Machine-learning estimates, not calculations

Within ML-predicted HSE06, O occupying one C site paired with a single Zn atom replacing C at nearest-neighbour distance in C in Fd-3m is found to have a complex binding energy, O_C(+1) + Zn_C(-1) → O_C–Zn_C(0) of 5.37 eV.